Surrogate-model predictions

[ML-r2SCAN+rVV10] P63/mmc LaSeF(10-10) on R-3m CuAlO2(01-12): work of separation = 0.57 J/m²